AlV3Te7 (P63/mmc); ML-r2SCAN+rVV10; hydrostatic bulk modulus 37 GPa